Estimates from a network trained on simulations for real and hypothetical materials

ML-HSE06+SOC run on In0.25Al0.25Ga0.5As/AlAsP (P content 43.75%) heterojunction, strained to GaAs (110) (remark: this method failed a lab check) finished: barrier height for holes going from In0.25Al0.25Ga0.5As to AlAs0.5625P0.4375 = 0.72 eV
ML-HSE06+SOC run on In0.8125Al0.1875As0.875P0.125/InGaP (In content 93.75%) heterojunction, strained to In0.6875Al0.3125P (001) (remark: this method failed a lab check) finished: barrier height for holes going from In0.8125Al0.1875As0.875P0.125 to In0.9375Ga0.0625P = 0.42 eV
ML-HSE06+SOC run on In0.75Al0.1875Ga0.0625As/Al0.875Ga0.125As0.125Sb0.875 on GaSb(001) (remark: this method failed a lab check) finished: barrier height for holes going from In0.75Al0.1875Ga0.0625As to Al0.875Ga0.125As0.125Sb0.875 = -0.19 eV
ML-HSE06+SOC run on In0.625Ga0.375As0.9375P0.0625/Al0.25Ga0.75As0.25P0.75 heterojunction, strained to Ge (110) (remark: this method failed a lab check) finished: barrier height for holes going from In0.625Ga0.375As0.9375P0.0625 to Al0.25Ga0.75As0.25P0.75 = 0.63 eV
ML-HSE06+SOC run on InGaAs (In content 56.25%)/In0.6875Al0.3125As0.625P0.375 heterojunction, strained to GaAs0.1875Sb0.8125 (001) (remark: this method failed a lab check) finished: barrier height for holes going from In0.5625Ga0.4375As to In0.6875Al0.3125As0.625P0.375 = 0.27 eV
ML-HSE06+SOC run on In0.5Ga0.5P/In0.4375Al0.375Ga0.1875P on GaAs(001) (remark: this method failed a lab check) finished: barrier height for holes going from In0.5Ga0.5P to In0.4375Al0.375Ga0.1875P = 0.21 eV
ML-HSE06+SOC run on GaAsSb (Sb content 37.5%)/ZnMgSe (Zn content 93.75%) heterojunction, strained to GaSb (001) (remark: this method failed a lab check) finished: barrier height for holes going from GaAs0.625Sb0.375 to Zn0.9375Mg0.0625Se = 1.07 eV
ML-HSE06+SOC run on In0.5Ga0.5As/In0.625Ga0.375As0.125P0.875 on GaSb(001) (remark: this method failed a lab check) finished: barrier height for holes going from In0.5Ga0.5As to In0.625Ga0.375As0.125P0.875 = 0.19 eV
ML-HSE06+SOC run on Si0.875Ge0.03125Sn0.09375/In0.9375Ga0.0625P on Si(110) (remark: this method failed a lab check) finished: barrier height for holes going from Si0.875Ge0.03125Sn0.09375 to In0.9375Ga0.0625P = 0.18 eV
ML-HSE06+SOC run on In0.375Al0.375Ga0.25As/Hg0.6875Mg0.3125S on InP(001) (remark: this method failed a lab check) finished: barrier height for holes going from In0.375Al0.375Ga0.25As to Hg0.6875Mg0.3125S = 0.80 eV
ML-HSE06+SOC run on AlGaN (Al content 75%)/InGaN (In content 25%) heterojunction, strained to GaN (0001) (remark: this method failed a lab check) finished: barrier height for holes going from Al0.75Ga0.25N to In0.25Ga0.75N = -0.71 eV
ML-HSE06+SOC run on HgZnTe (Hg content 68.75%)/MgSTe (Te content 87.5%) heterojunction, strained to CdTe (110) (remark: this method failed a lab check) finished: barrier height for holes going from Hg0.6875Zn0.3125Te to MgS0.125Te0.875 = 0.99 eV
ML-HSE06+SOC run on Al0.125Ga0.875As0.8125P0.1875/HgMgS (Hg content 12.5%) heterojunction, strained to GaAs (001) (remark: this method failed a lab check) finished: barrier height for holes going from Al0.125Ga0.875As0.8125P0.1875 to Hg0.125Mg0.875S = 1.98 eV
ML-HSE06+SOC run on In0.4375Al0.5625As0.75P0.25/InAlAs (In content 6.25%) heterojunction, strained to GaAs (001) (remark: this method failed a lab check) finished: barrier height for holes going from In0.4375Al0.5625As0.75P0.25 to In0.0625Al0.9375As = 0.20 eV
ML-HSE06+SOC run on In0.375Ga0.625As0.125Sb0.875/In0.6875Al0.125Ga0.1875As0.6875Sb0.3125 on GaSb(001) (remark: this method failed a lab check) finished: barrier height for holes going from In0.375Ga0.625As0.125Sb0.875 to In0.6875Al0.125Ga0.1875As0.6875Sb0.3125 = 0.41 eV
ML-HSE06+SOC run on GaAsSb (Sb content 87.5%)/In0.375Al0.625As0.75P0.25 heterojunction, strained to InP (001) (remark: this method failed a lab check) finished: barrier height for holes going from GaAs0.125Sb0.875 to In0.375Al0.625As0.75P0.25 = 1.10 eV